These calculated values have been blurred a little, so none is exact.

We report the approximate r²SCAN E(dopant in AlN) − E(dopant in GaN) for phosphorus substituted for nitrogen at the interface of AlN grown on GaN(0001) (areal density 2.85 × 10¹⁴ cm⁻²) as 1.5 eV.
Based on approximate HSE06, the pair binding energy (Fermi level at the host's own trapped hole's level, energy released on pairing) for Al on Zr's site next to a vacancy of O in monoclinic ZrO2 (P21/c) (remark: the host may rearrange around Al_Zr(+1)) is estimated at 0.42 eV.
For reference, the approximate r²SCAN with hybrid band edges VBO (hole barrier) for amorphous Ga0.6Si0.4O1.7 on 4H-SiC (remark: a learned potential made the glass) is 3.8 eV.
The approximate r²SCAN migration barrier for 3D diffusion for Ni(i) migration in zincblende GaP (F-43m, neutral) is 1.28 eV.
Going by approximate r²SCAN, the minimum energy found with respect to the nearest pair for charge +2 and defect–defect distance 3.08 Å for substitutional germanium on the aluminum site adjacent to substitutional oxygen on the nitrogen site (Ge(Al)–O(N)) in wurtzite AlN should be about -0.5 eV.
Based on approximate r²SCAN (Ansatz, unrelaxed), the segregation energy E_seg from the bulk for the boron dopant replacing silicon at site 4 of atomic plane 3 (coordinated by 4 Si) at the interface between silicon and amorphous Ti0.33Si0.67, sample 4 is estimated at -0.03 eV.
As for substitutional C on Si site 2 (3 Ti and 2 Si neighbors) in the film of the amorphous Ti0.33Si0.67/Si contact (sample 3), the segregation energy E_seg from the bulk with approximate r²SCAN (VASP, relaxed) comes out at about -0.9 eV.
Evaluating the pair binding energy (Mg(Sc)^{1-} + Mg(Sc)^{1-} ⇌ (Mg(Sc)-Mg(Sc))^{2-}, energy released on pairing) for substitutional magnesium on the scandium site adjacent to substitutional magnesium on the scandium site (Mg(Sc)–Mg(Sc)) in bixbyite O3Sc2 with approximate PBE0 gives -0.35 eV.
At the approximate r²SCAN level, the migration energy (Em) parallel to [0 0 1] for Co(i) migration in polar orthorhombic HfO2 (Pca2_1, +3 charge state) (remark: At the highest saddle the closed shell isn't the lowest electronic state; If the spin changes on the way, to 4 unpaired electrons, the barrier in r2SCAN could be as low as 2.86 eV; If the spin changes on the way, to 4 unpaired electrons, the barrier in HSE06 could be as low as 2.84 eV; If the spin changes on the way, to 2 unpaired electrons, the barrier in r2SCAN in the smaller cell could be as low as 3.11 eV) is 3.7 eV.
The approximate HSE06 value of the metastable (1+/0) defect level below the bottom of the conduction band for substitutional carbon on the oxygen site adjacent to substitutional carbon on the oxygen site (C(O)–C(O)) in low quartz (O2Si) is 6.0 eV.
We consider V(Ti)-mediated Pt(Ti) diffusion in hcp Ti (P6_3/mmc), for which the approximate r²SCAN 3D migration energy Em (upper bound) is about 1.1 eV.
For substitutional antimony on the germanium site adjacent to the germanium vacancy (Sb(Ge)–V(Ge)) in tetragonal GeO2 (remark: the host may rearrange around Sb_Ge–v_Ge(0); v_Ge(0) can rearrange into a lower defect; the host may rearrange around v_Ge(0); v_Ge can rearrange into a lower defect), we find the approximate HSE06 pair binding energy (neutral defects, energy released on pairing) to be about 3.3 eV.
Approximate r²SCAN+rVV10 with HSE06 band edges predicts the valence band offset ΔEv (positive if lower in the substrate) for I4/mmm Ba2ZnN2(110) on Cmc21 Zn2PN3(100) to be about 0.7 eV.
With exchange and correlation described by approximate r²SCAN, the migration barrier for 3D diffusion for V(Ga)-mediated B(Ga) diffusion in zincblende GaP (F-43m, -3 charge state) (remark: The lowest form's or the saddle's largest moves, in the smaller cell and then in HSE06, add up to over 0.8 Å, so HSE06's value is less sure) is 3.72 eV.
With the approximate r²SCAN functional, the segregation energy from bulk Ge for Te replacing Ge or Si at the interface between Ge and the Si(001) substrate (areal density 0.84 × 10¹⁴ cm⁻²) works out to -0.17 eV.
Approximate PBE0 (0/1-) defect level above the top of the valence band for substitutional lithium on the gallium site adjacent to the lithium interstitial (Li(Ga)–Li(i)) in β-Ga2O3: 1.2 eV.
